Approximate values: calculated results with some random noise added.

If you need the migration barrier in the (0 0 1) plane for interstitial Ti (Ti_i) diffusion in bulk 2H-molybdenum disulfide (No. 194, +2 charge state, unpaired electrons: 2) (remark: r2SCAN's barrier changed by -0.16 eV from the smaller supercell to the larger, so it may not be converged in the cell's size), approximate r2SCAN meta-GGA gives 1.08 eV.
For Ta migration by the interstitial mechanism in SiC (F-43m, 3C, charge +1) (remark: r2SCAN's barrier changed by -0.30 eV from the smaller supercell to the larger, so it may not be converged in the cell's size; In r2SCAN, at the lowest form, the triplet lies only +0.33 eV from the closed shell before it relaxes, and it has a path only in the smaller cell), approximate HSE06 hybrid DFT gives the three-dimensional migration energy as 1.31 eV.
Estimated E_mig along [0 0 1] for interstitial Sb (Sb_i) diffusion in zircon-type ZrSiO4 (No. 141, -1 charge state) (approximate r2SCAN meta-GGA): about 0.35 eV.
The migration barrier in the (0 0 1) plane obtained with approximate r2SCAN meta-GGA for Au migration by the interstitial mechanism in SiC (P63mc, 4H, charge +1) is 1.10 eV.
Approximate r2SCAN meta-GGA predicts the three-dimensional migration energy for vacancy-assisted diffusion of substitutional Ge on Ni sites in fluorite-type nickel disilicide (No. 225) (remark: In r2SCAN the search met a form with two or more host atoms on other elements' sites, 3.1 eV under the path's top) to be about 3.21 eV.
This section concerns Fe migration by the interstitial mechanism in HfZrO4 (Pc, ordered ferroelectric, charge +3, unpaired electrons: 1) (remark: If the spin changes on the way, to 3 unpaired electrons, the barrier in r2SCAN in the smaller cell could be as low as 2.37 eV; If the spin changes on the way, to 5 unpaired electrons, the barrier in r2SCAN could be as low as 2.23 eV; If the spin changes on the way, to 5 unpaired electrons, the barrier in HSE06 could be as low as 2.06 eV), whose E_mig along [1 0 0] in approximate r2SCAN meta-GGA is 3.5 eV.
With the approximate r2SCAN meta-GGA functional, the E_mig along [0 0 1] for P migration by the interstitial mechanism in GeO2 (P3121, α-quartz, charge +5) works out to about 2.2 eV.
Modelling interstitial B (B_i) diffusion in orthorhombic yttrium fluoride (No. 62, +3 charge state) with approximate HSE06 hybrid DFT, one finds that the E_mig along [0 1 0] is about 1.5 eV.
The short answer is that the approximate HSE06 hybrid DFT migration barrier in the (0 0 1) plane for Si migration by the interstitial mechanism in SnO (P4/nmm, tetragonal, charge 0) (remark: In r2SCAN a form with the displaced host atom further from the guest, or the host further rearranged, lies up to 0.2 eV below the lowest compact form; In r2SCAN, at the lowest form, the triplet lies only +0.07 eV from the closed shell before it relaxes, and no path was calculated in it) is 2.4 eV.
Result for interstitial Cl (Cl_i) diffusion in orthorhombic disilicon dinitride oxide (No. 36, +1 charge state), approximate r2SCAN meta-GGA level, E_mig along [0 0 1]: 0.71 eV.
In approximate HSE06 hybrid DFT, the three-dimensional migration energy associated with interstitial C (C_i) diffusion in rock salt magnesium oxide (No. 225, neutral, unpaired electrons: 2) is about 3.29 eV.
Going by approximate HSE06 hybrid DFT, the E_mig along [0 1 0] for Fe migration by the vacancy mechanism in Al2O3 (C2/m, θ-phase, on Al's site, paired with a vacancy of Al, charge -3, unpaired electrons: 5) should be about 2.38 eV.
Result for interstitial Mn (Mn_i) diffusion in hexagonal boron nitride (No. 194, +2 charge state, unpaired electrons: 5), approximate r2SCAN meta-GGA level, migration barrier in the (0 0 1) plane: about 0.2 eV.
